Estimated by a model fitted to DFT

crystal; space group; case; functional; result
wurtzite GaN; -; first-neighbour pair formed by the Zr-on-Ga substitution and the Hf_Ga substitutional defect; surrogate HSE06; pair binding energy at total charge +2 -0.38 eV
In0.5Ga0.5As, with In and Ga in alternate (001) planes (the real alloy is mostly random); -; K on In's site next to Nb on Ga's site; estimated HSE06; binding energy associated with K_In(-2) + Nb_Ga(+2) → K_In–Nb_Ga(0) 1.04 eV
cubic Y2O3; Ia-3; P_Y-S_O pair; ML-HSE06; stabilization energy of the pair in P_Y(-2) + S_O(0) → P_Y–S_O(-2) 1.54 eV
zinc-blende GaAs; -; one Li atom in place of a host Ga atom immediately neighbouring Ca substituting for Ga; ML-predicted HSE06; binding energy (positive if they attract) (Fermi level at the conduction band's bottom) -0.57 eV
monoclinic HfO2; P21/c; N_i-Na_i pair; estimated HSE06; neutral-state association energy 3.52 eV
2H-WS2; P63/mmc; one Se atom in place of a host S atom next to an extra Cl atom between lattice sites; ML-HSE06; stabilization energy of the pair in Se_S(0) + Cl_i(-1) → Se_S–Cl_i(-1) 0.09 eV
wurtzite BeO; -; nearest-neighbour configuration of Ga at a site normally held by Be and a single O vacancy; surrogate HSE06; binding energy (attraction positive) for Ga_Be(+1) + v_O(+2) → Ga_Be–v_O(+3) -1.46 eV
bulk hexagonal BN; -; Sn on B's site next to Zn on B's site; estimated HSE06; binding energy of the complex formed via Sn_B(-1) + Zn_B(-1) → Sn_B–Zn_B(-2) -0.41 eV
2H-MoS2; -; Al_Mo-Si_Mo pair; estimated HSE06; binding energy of the complex formed via Al_Mo(-1) + Si_Mo(0) → Al_Mo–Si_Mo(-1) 0.39 eV
theta-Al2O3; -; substitutional Fe on the Al sublattice next to Re replacing an Al atom; ML-estimated HSE06; binding energy (positive if they attract) (Fermi level at the conduction band's bottom) -0.14 eV
zinc-blende SiGe; F-43m; one O atom in an interstitial position directly beside Pd on the Ge sublattice, an ordered alloy; estimated HSE06; energy gain upon Pd_Ge(0) + O_i(0) → Pd_Ge–O_i(0) 0.59 eV
4H-SiC; -; interstitial Ni next to interstitial O; ML-predicted HSE06; reaction energy gain for Ni_i(0) + O_i(-2) → Ni_i–O_i(-2) 0.71 eV